Estimates from a network trained on simulations for possibly hypothetical materials (not first-principles results).

compound	symmetry	system	theory	remark	result
monoclinic Mg$_5$NpAs$_5$ (magnesium neptunium arsenide)	P2$_1$/c	-	ML-r²SCAN	-	electron effective mass m* 2.68 m₀
tetragonal Ac$_3$O$_4$I	P4/mmm	-	ML-r²SCAN	-	electron effective mass m* 0.40 m₀
tetragonal K$_3$SrZnBr$_7$ (potassium strontium zinc bromide)	P4$_1$2$_1$2	(001) facet	ML-r²SCAN	-	ionization energy 6.35 eV
tetragonal Mg$_7$Zn$_6$ReN$_{11}$ (magnesium zinc rhenium nitride)	I4$_1$/amd	-	ML-HSE06	-	high-frequency dielectric constant 6.07
tetragonal ZrMnCoP$_2$ (zirconium manganese cobalt phosphide)	P-4	-	ML-r²SCAN	-	electrical resistivity at 300 K 71 μΩ·cm
triclinic Sc$_2$In$_3$O$_8$ (scandium indium oxide)	P-1	-	ML-r2SCAN+U	without LO-TO splitting	highest phonon wavenumber at q = 0 (without LO–TO splitting) 662 1/cm
CdMnGeO4	P4122	-	ML-r2SCAN+U	-	formation energy per atom -1.82 eV atom⁻¹
hexagonal Ba$_5$P$_3$H	P6$_3$/mcm	-	ML-r²SCAN	-	electron effective mass m* 0.82 m₀
trigonal CaP$_2$Se$_6$	P-31m	-	ML-r2SCAN, without spin-orbit coupling, over all directions	-	electron effective mass m* 0.86 m₀
Nb (100)/single-layer WS$_2$ contact	-	-	ML-r2SCAN+rVV10	-	unrelaxed W$_{sep}$ 2.01 J/m^2
orthorhombic Sn$_2$TeO	Pmc2$_1$	-	ML-r2SCAN+rVV10	-	formation energy per atom -0.75 eV atom⁻¹
SbNiTe$_5$ homobilayer	-	-	ML-r2SCAN+rVV10	this method failed a lab check	separation energy per unit area 0.451 J/m^2